Estimates for ideal, clean interfaces

{"compound": "I4₁/amd Zr₉S₂(001) deposited on Fm-3m KCl(100)", "method": "ML-estimated r2SCAN+rVV10", "remark": "this method failed a lab check: work of separation", "ideal work of separation [J/m²]": 0.6}
{"compound": "V(110) on Na2O(111) (antifluorite structure)", "method": "ML-estimated r2SCAN+rVV10", "remark": "this method failed a lab check: a work of adhesion's change between two substrates", "ideal work of separation [J/m²]": 0.4}
{"compound": "P3₁21 AlPO₄(0001) deposited on R-3c TeO₃(0001)", "method": "ML-estimated r2SCAN+rVV10", "ideal work of separation [J/m²]": 3}
{"compound": "P6₃/mmc Zn(0001) deposited on Fm-3m LaMg₃(111)", "method": "ML-estimated r2SCAN+rVV10", "ideal work of separation [J/m²]": 2}